Q: What does ML-r2SCAN give for amorphous Al45Mg38S17 oxide (remark: a learned potential made the glass)?
A: The formation energy is -3.0 eV/atom.

Task: estimate the ML-r2SCAN result for amorphous Sc16.6Ge13.4Ti6.1O63.9 (remark: a learned potential made the glass).
Answer: formation energy -2.9 eV/atom

Q: What does ML-r2SCAN give for amorphous Si20.5Al7.9La7.5O64.1 (remark: a learned potential made the glass)?
A: The formation energy is -3.1 eV/atom.

Q: What does ML-r2SCAN give for amorphous Ga35.2Y4.8O60 (remark: a learned potential made the glass)?
A: The formation energy is -2.4 eV/atom.

Q: What does ML-r2SCAN give for amorphous Si–Sr–O–N (26.6 at.% Si, 10.9 at.% Sr, 59.4 at.% O and 3.1 at.% N) (remark: a learned potential made the glass)?
A: The formation energy is -2.9 eV/atom.

Q: What does ML-r2SCAN give for amorphous Si–Al–Sc–O–N (24.9 at.% Si, 8.3 at.% Al, 2.9 at.% Sc, 58.1 at.% O and 5.7 at.% N) (remark: a learned potential made the glass)?
A: The formation energy is -2.8 eV/atom.

Task: estimate the ML-r2SCAN result for amorphous Sb71Sr29 oxide (remark: a learned potential made the glass).
Answer: formation energy -2.2 eV/atom

Q: What does ML-r²SCAN+D3 give for amorphous GeTeSe (atomic ratio Ge:Te:Se = 44:14:42) (remark: a learned potential made the glass)?
A: The formation energy is -0.1 eV/atom.